Machine-learning estimates, not calculations

crystal, method, remark, interface separation energy [J/m²]
rhombohedral NiBr2 (0001) covered by orthorhombic SrSn (001), estimated r2SCAN+rVV10, this method failed a lab check: work of separation, 0.41
Pmmn Cu3Al(100) on P-3m1 Er2O2Se(0001), estimated r2SCAN+rVV10, this method failed a lab check: work of separation, 1.13
Fm-3m Cu(110) on F-43m SiC(110), estimated r2SCAN+rVV10, this method failed a lab check: work of separation, 2.87
P21/c LaTaO4(001) on Pnma GeSe(001), estimated r2SCAN+rVV10, -, 0.46